Machine-learning estimates, not calculations

{"formula": "tetragonal O2Zr", "case": "diffusion of interstitial As, q=+3", "xc": "surrogate HSE", "migration barrier [eV]": 1.93}
{"formula": "SiC", "sg": "P63mc", "case": "H migration by the vacancy mechanism, 4H, on C's site, paired with a vacancy of C, charge -1", "xc": "estimated r²SCAN", "migration barrier [eV]": 3.19}
{"formula": "zincblende TeZn", "case": "diffusion of interstitial Sn, q=0", "xc": "ML-predicted r²SCAN", "migration barrier [eV]": 0.69}
{"formula": "rutile O2Ti", "case": "diffusion of interstitial Au, q=+2", "xc": "estimated r²SCAN", "migration barrier [eV]": 0.7}
{"formula": "rocksalt CTa", "case": "diffusion of Ta-site Na via Ta vacancies", "xc": "estimated r²SCAN", "migration barrier [eV]": 4.48}
{"formula": "zincblende CdTe", "case": "diffusion of Cd-site Ge via Cd vacancies, q=0", "xc": "ML-estimated r²SCAN", "migration barrier [eV]": 1.86}
{"formula": "zincblende SZn", "case": "diffusion of interstitial W, q=+3", "xc": "surrogate HSE", "migration barrier [eV]": 1.38}
{"formula": "GeO2", "sg": "P3121", "case": "Sb migration by the interstitial mechanism, α-quartz, charge +5", "xc": "estimated r²SCAN", "migration barrier [eV]": 1.66}
{"formula": "wurtzite GaN", "case": "diffusion of interstitial Cd, q=0", "xc": "ML-predicted HSE", "migration barrier [eV]": 0.91}
{"formula": "α-quartz O2Si", "case": "diffusion of O-site As via O vacancies, q=+1", "xc": "estimated HSE", "migration barrier [eV]": 4.01}
{"formula": "ZnO", "sg": "P63mc", "case": "Ar migration by the interstitial mechanism, wurtzite, charge 0", "xc": "ML-estimated r²SCAN", "migration barrier [eV]": 0.75}
{"formula": "corundum Al2O3", "case": "diffusion of interstitial Mn, q=+2", "xc": "estimated r²SCAN", "migration barrier [eV]": 3.3}
{"formula": "ZnSe", "sg": "F-43m", "case": "Sb migration by the interstitial mechanism, zinc-blende, charge +1", "xc": "estimated HSE", "migration barrier [eV]": 0.68}
{"formula": "bulk 2H-Se2W", "case": "diffusion of interstitial As, q=+1", "xc": "ML-estimated HSE", "migration barrier [eV]": 0.96}
{"formula": "zincblende GaSb", "case": "diffusion of interstitial Co, q=+1", "xc": "estimated r²SCAN", "migration barrier [eV]": 0.4}
{"formula": "zincblende GaP", "case": "diffusion of Ga-site B via Ga vacancies, q=-3", "xc": "surrogate r²SCAN", "migration barrier [eV]": 2.33}